Estimates for ideal, clean interfaces

formula & functional & remark & result \\
\hline
Ti$_2$O$_3$(01$\bar{1}$2) (R$\bar{3}$c)/TiAl$_3$(112) (I4/mmm) interface & ML-estimated r²SCAN+rVV10 & - & work per unit area to separate the interface into two free surfaces 2.2 J m-2 \\
Y$_2$C(0001) (R$\bar{3}$m)/Cu$_2$SnTe$_3$(101) (Imm2) interface & ML-estimated r²SCAN+rVV10 & - & work per unit area to separate the interface into two free surfaces 2 J m-2 \\
interface between Pt$_3$Sn(111) and Mo-ended Mo$_3$Si(001) & ML-estimated r²SCAN+rVV10 & this method has passed no lab check, and failed one on pairs that react & reversible work per unit area to separate the interface into two free surfaces 3.6 J m-2 \\
TiW(100) (Fd$\bar{3}$m) [bcc (100)]/PbSe(111) (Fm$\bar{3}$m) interface & ML-estimated r²SCAN+rVV10 & this method failed a lab check: work of separation & work per unit area to separate the interface into two free surfaces 2.5 J m-2 \\
Gd$_2$BiO$_2$(103) (I4/mmm)/V$_2$B$_3$(010) (Cmcm) interface & ML-estimated r²SCAN+rVV10 & - & work per unit area to separate the interface into two free surfaces 2.4 J m-2 \\
P6/mmm ThNi2(10-11) on R-3 CaPtF6(01-12) & ML-estimated r²SCAN+rVV10 & this method failed a lab check: work of separation & work per unit area to separate the interface into two free surfaces 4.4 J m-2 \\
PbTiO$_3$(100) (Pm$\bar{3}$m)/AlAs(110) (F$\bar{4}$3m) interface & ML-estimated r²SCAN+rVV10 & - & work per unit area to separate the interface into two free surfaces 1.1 J m-2 \\
R-3m PdCoO2(01-15) on P63/mmc Cr2AlC(0001) & ML-estimated r²SCAN+rVV10 & - & work per unit area to separate the interface into two free surfaces 3.9 J m-2 \\
Co(111) (Fm$\bar{3}$m)/NbSe$_2$(0001) (P6$_3$/mmc) interface & ML-estimated r²SCAN+rVV10 & - & work per unit area to separate the interface into two free surfaces 1.7 J m-2 \\
Ag$_2$F(01$\bar{1}$1) (P$\bar{3}$m1)/GeTe(11$\bar{2}$0) (R3m) interface & ML-estimated r²SCAN+rVV10 & this method failed a lab check: work of separation & work per unit area to separate the interface into two free surfaces 1 J m-2 \\
Sm$_2$O$_2$S(01$\bar{1}$1) (P$\bar{3}$m1)/ZnO(11$\bar{2}$0) (P6$_3$mc) interface & ML-estimated r²SCAN+rVV10 & - & work per unit area to separate the interface into two free surfaces 1.3 J m-2 \\
YbSi$_2$(10$\bar{1}$1) (P6/mmm)/Ba$_3$As$_2$O$_8$(01$\bar{1}$2) (R$\bar{3}$m) interface & ML-estimated r²SCAN+rVV10 & this method failed a lab check: work of separation & work per unit area to separate the interface into two free surfaces 0.9 J m-2 \\
Cu$_2$O(110) (Pn$\bar{3}$m)/SrBi$_2$O$_4$(100) (C2/m) interface & ML-estimated r²SCAN+rVV10 & - & work per unit area to separate the interface into two free surfaces 0.9 J m-2 \\
YCu$_5$(10$\bar{1}$0) (P6/mmm)/Nb$_{21}$S$_8$(110) (I4/m) interface & ML-estimated r²SCAN+rVV10 & - & work per unit area to separate the interface into two free surfaces 3.4 J m-2 \\
NbSi$_2$(0001) (P6$_2$22)/TiAl(001) (P4/mmm) interface & ML-estimated r²SCAN+rVV10 & - & work per unit area to separate the interface into two free surfaces 4.6 J m-2 \\
P-421c Pd4Se(110) on C2/c Nb2O5(100) & ML-estimated r²SCAN+rVV10 & this method failed a lab check: work of separation & work per unit area to separate the interface into two free surfaces 1.3 J m-2 \\
LuMg(110) (Pm$\bar{3}$m)/Ti$_3$Ge(101) (I$\bar{4}$) interface & ML-estimated r²SCAN+rVV10 & - & work per unit area to separate the interface into two free surfaces 2.6 J m-2 \\
Zr$_2$Ni(211) (I4/mcm)/Rh(110) (Fm$\bar{3}$m) interface & ML-estimated r²SCAN+rVV10 & - & work per unit area to separate the interface into two free surfaces 5.7 J m-2 \\
P63/mcm Sc5Si3(0001) on Im-3m Li(111) & ML-estimated r²SCAN+rVV10 & - & work per unit area to separate the interface into two free surfaces 1.8 J m-2 \\
Bi$_3$Se$_4$(0001) (R$\bar{3}$m)/ZrS$_3$(001) (P2$_1$/m) interface & ML-estimated r²SCAN+rVV10 & this method failed a lab check: work of separation & work per unit area to separate the interface into two free surfaces 0.3 J m-2 \\
BaAgP(10$\bar{1}$0) (P6$_3$/mmc)/CaTe(100) (Fm$\bar{3}$m) interface & ML-estimated r²SCAN+rVV10 & - & work per unit area to separate the interface into two free surfaces 0.7 J m-2 \\
MnPt(110) (P4/mmm)/Pt$_5$Se$_4$(001) (P2$_1$/c) interface & ML-estimated r²SCAN+rVV10 & - & work per unit area to separate the interface into two free surfaces 2.2 J m-2 \\
TiO$_2$(112) (I4$_1$/amd)/BiOBr(001) (P4/nmm) interface & ML-estimated r²SCAN+rVV10 & - & work per unit area to separate the interface into two free surfaces 0.3 J m-2 \\
interface between Pb(001) and HfN(110) & ML-estimated r²SCAN+rVV10 & this method has passed no lab check, and failed one on pairs that react & reversible work per unit area to separate the interface into two free surfaces 1.9 J m-2 \\